Estimated by a model fitted to DFT

film of Cr(110) on CuAl2-structured Ta2B(101) | ML-predicted r²SCAN+rVV10 (remark: this method has passed no lab check, and failed one on pairs that react) | interfacial cleavage energy: 4.33 J/m²
tetragonal Ga2AsP(001) [zincblende (100)]/cubic RbAu(110) | ML-predicted r²SCAN+rVV10 | work of separation (WoS): 0.83 J/m²